{"formula": "Sb4Se5Te", "sg": "Pmn21", "xc": "ML-r²SCAN+rVV10", "predicted VBM–CBM gap [eV]": 0.72}